Surrogate-model predictions for known or invented materials (not first-principles results):

## Al<sub>0.75</sub>Ga<sub>0.25</sub>P/GaP heterojunction on a (001) GaAs substrate
ML-HSE06 + SOC results
remark: this method failed a lab check
electron barrier from the first layer into the second: 0.22 eV

## Nb<sub>2</sub>RuPt<sub>6</sub> in R-3m, #166
ML-r²SCAN results
plasma frequency: 3.57 eV